crystal	symmetry	system	theory	remark	result
4H-SiC(000$\bar{1}$)/Tl interface	-	-	ML-r2SCAN with HSE06 band edges	this method failed a lab check	Schottky barrier Φ$_n$ 2.36 eV
Ibam SiS$_2$(100)/F$\bar{4}$3m GaAs(110) heterojunction, fit 2	-	-	ML-r2SCAN+rVV10 with HSE06 band edges	-	E$_v$(SiS$_2$) - E$_v$(GaAs) -1.87 eV
amorphous Zr50P28Ti9Cu13	-	-	ML-r²SCAN	a learned potential made the glass	formation energy E$_f$ -0.77 eV atom⁻¹
La$_5$YGe$_4$	P1, No. 1	-	ML-r²SCAN	-	predicted bandgap 0.00 eV
MgInAlS$_4$	I$\bar{4}$, No. 82	Ge incorporated on the Al sublattice	ML-HSE	further charges may be stable	E(+/0) - E$_{VBM}$ 2.79 eV
Zr$_4$N$_3$Br	P3m1, No. 156	-	ML-r2SCAN+rVV10	-	heat of formation -1.72 eV atom⁻¹
CaIn$_2$O$_4$	Fd$\bar{3}$m, No. 227	F incorporated on the O sublattice	ML-HSE	further charges may be stable	E(+/0) - E$_{VBM}$ 3.56 eV
Pna21 CdP2(100) on Fddd Sc2Se3(001)	-	-	ML-r2SCAN+rVV10 with HSE06 band edges	-	E$_v$(CdP$_2$) - E$_v$(Sc$_2$Se$_3$) 0.21 eV
Pm$\bar{3}$m HoTl(110)/Pm$\bar{3}$m SrTiO$_3$(100) interface	-	-	ML-r2SCAN+rVV10 with HSE06 band edges	this method failed a lab check; 4f levels left out	Schottky barrier Φ$_n$ 0.08 eV
Y$_4$SnTe$_5$	C2/m, No. 12	-	ML-HSE	-	predicted bandgap 0.00 eV
NbIrGa	P-62m	-	ML-r²SCAN	-	heat of formation -0.64 eV atom⁻¹
SrMg3Te4	R-3m	-	ML-r2SCAN+rVV10	-	shear modulus 26.7 GPa
Mo11NiSi24	P1	(10-4) surface	ML-r²SCAN	-	work function φ 4.55 eV
Er$_3$Lu$_5$O$_{12}$	I4$_1$/a, No. 88	-	ML-r2SCAN, quasi-harmonic to first order	-	α$_V$/3 at 300 K (r2SCAN) 7.5 ×10⁻⁶ K⁻¹
Ba$_4$Ra$_7$SrZr$_{10}$Ti$_2$O$_{36}$	P2/c, No. 13	-	ML-r²SCAN	-	electronic contribution to the dielectric constant from r2SCAN 4.72
RbSmO2	P63/mmc	-	ML-HSE	-	high-frequency dielectric constant ε$_∞$ 3.41
MgB$_2$SiAs$_4$	I$\bar{4}$2m, No. 121	-	ML-HSEsol	-	static dielectric constant κ 11.2
CsPt$_4$Rh$_3$ (001) surface	P4/mmm, No. 123	-	ML-r2SCAN+rVV10	-	work function φ 1.53 eV
Ho$_6$Hf$_9$MgSe$_6$S$_5$	Cmmm, No. 65	-	ML-r²SCAN	-	heat of formation -1.47 eV atom⁻¹
CdSi$_2$O$_5$	Pbam, No. 55	-	ML-r²SCAN	-	heat of formation -2.49 eV atom⁻¹
HfO$_2$(001) (baddeleyite structure)/Pd(111) interface	-	-	ML-r2SCAN+rVV10 with HSE06 band edges	-	Schottky barrier Φ$_n$ 2.29 eV
AlAs$_{0.625}$P$_{0.375}$/AlAs$_{0.8125}$P$_{0.1875}$ interface, coherently strained to (001)-oriented GaAs$_{0.125}$P$_{0.875}$	-	-	ML-HSE06 with spin–orbit coupling	this method failed a lab check	E$_v$(AlAs$_{0.625}$P$_{0.375}$) - E$_v$(AlAs$_{0.8125}$P$_{0.1875}$) -0.11 eV
Ti(CO$_3$)$_2$	Pa$\bar{3}$, No. 205	interstitial H	an ML model of the study of a defect (r2SCAN+rVV10, against HSE06's band edges, with one trapped carrier's self-interaction removed)	further charges may be stable	defect formation energy for a midgap Fermi level, minimized over the allowed atomic chemical potentials -0.44 eV
Ag$_2$NbO$_3$ (103) surface	P4/mmm, No. 123	-	ML-r²SCAN	-	surface formation energy 0.56 J m-2